Throughout this document, values are a machine-learned model's estimates of what the named functional would produce, not calculations or measurements. Some random noise has been added.

With the ML-predicted r2SCAN functional, the interface segregation energy for zinc on the Ge sublattice at the ScSi/Ge(100) interface (remark: an idealized interface) works out to -1.21 eV.
The predicted segregation energy (energy change on moving the dopant from inside the semiconductor to its most stable interface site) for hafnium at an interstitial site located at the Si(100)/Cu₂As boundary (remark: an idealized interface), using ML-predicted r2SCAN, is -2.86 eV.
Using ML-predicted r2SCAN+rVV10, we find that the interfacial work of separation (both surfaces relaxed, impurity retained by the one that binds it more strongly) for an overlayer of Pt(111) on rhenium trioxide-structured ReO₃(110) with oxygen impurities at 6.3e14 cm⁻² at the buried interface (remark: this method has passed no lab check, and failed one on pairs that react) is 0.4 J/m2.
The predicted complex binding energy (energy released on pairing) for neutral defects for the sodium–silicon complex (Na_Cu–Si_O) in cuprite cuprous oxide, using ML-predicted HSE06, is -1.0 eV.
If ML-predicted r2SCAN is used for a single sulfur interstitial at the interface between CuAl₂ (relaxed from COD 9012196) and Si(100) (remark: an idealized interface), the resulting dopant segregation energy (positive if the dopant prefers the semiconductor interior to every interface site) is -2.7 eV.
According to ML-predicted HSE06, the total binding energy (fully separated minus clustered, neutral charge states throughout) for the vacancy-dopant cluster ZnC3V in diamond cubic silicon equals 3.01 eV.
ML-predicted r2SCAN best-site segregation energy (interface minus semiconductor interior) for the Al_i defect located at the Ge(100)/a-Al₀.₈Y₀.₂O₁.₅ boundary (remark: an idealized interface; a learned potential made the glass): -4.8 eV.
The ML-predicted r2SCAN+rVV10 functional places the work of separation for the Au(111)/Nb-terminated aluminium diboride-structured NbB₂(0001) interface after the addition of carbon at an areal density of 6.0 nm^-2 (remark: this method has passed no lab check, and failed one on pairs that react) at about 2.9 J/m2.
The dopant segregation energy obtained with ML-predicted r2SCAN for the Ti_i defect at the buried interface of Pb (fcc)-covered Si(100) (remark: an idealized interface) is -0.48 eV.
If ML-predicted r2SCAN is used for hafnium at an interstitial site where PtGe (MnP type) meets Si(100) (remark: an idealized interface), the resulting interface segregation energy is -3.0 eV.
Within ML-predicted HSE06, the interstitial detachment energy (cost of moving the added interstitial far from the cluster, all species neutral) for titanium at an interstitial site held at a complex of one vacancy and one Sb on adjoining lattice sites in Si (elemental silicon) comes to about 2.5 eV.
The table lists the ML-predicted r2SCAN best-site segregation energy (interface minus semiconductor interior) for one carbon atom in an interstitial position at the boundary between Si(111) and a film of La (remark: an idealized interface) as -3.28 eV.
For the V<sub>Ti</sub>–Cl<sub>O</sub> pair in rutile (titanium(IV) oxide), ML-predicted HSE06 gives the binding energy (positive if they attract) (between neutral defects) as 4.5 eV.
Result for magnesium on the Ge sublattice at the interface of Ge(100) with an overlayer of TaRu (remark: an idealized interface), ML-predicted r2SCAN level, segregation energy per dopant atom: about -2.8 eV.
For W in an interstitial position complexed with a Ru-for-Zn substitution (Wᵢ–Ru_{Zn}) in ZnTe, we find the ML-predicted HSE06 pair binding energy for neutral pair from neutral constituents (positive = bound) to be about 2.3 eV.
Within ML-predicted HSE06, the trapping energy (energy released when the neutral cluster binds one more neutral interstitial) for diamond-cubic germanium containing the H_i defect attached to a vacant site bordered by three S in substitutional positions comes to about 2.1 eV.
For a complex of chlorine at a substitutional site and nitrogen in an interstitial position in α-Ge, the ML-predicted HSE06 Eb (energy cost of separating the pair) for neutral pair from neutral constituents is 2.20 eV.
For sulfur substituting for Ge where Er₃Si₅ (AlB2 type with ordered vacancies) meets Ge(100) (remark: an idealized interface), ML-predicted r2SCAN gives the segregation energy per atom (most stable interface position minus a position inside the semiconductor) as -3.91 eV.
